ML estimates.

We ran ML-HSE06+SOC on the In₀.₁₂₅Ga₀.₈₇₅As–In₀.₀₆₂₅Ga₀.₉₃₇₅As heterointerface, strained to InP (110) (remark: this method failed a lab check) and found that its conduction-band offset (In₀.₀₆₂₅Ga₀.₉₃₇₅As minus In₀.₁₂₅Ga₀.₈₇₅As) is 0.0 eV. We ran ML-r2SCAN+rVV10 on ordered Cd₀.₅Zn₀.₅Se [Pmn2₁, orthorhombic] and found that its predicted electronic band gap is 1.3 eV. When an Au(001)/Mg-terminated KMgF₃(001) (cubic perovskite structure) stack is calculated with ML-r2SCAN+rVV10 with HSE06 band edges, the electron barrier height is 5.3 eV. We ran ML-r²SCAN on a HfOs gate electrode on amorphous SiO₂ (remark: a learned potential made the glass; this method failed a lab check) and found that its effective work function (EWF) is 3.8 eV.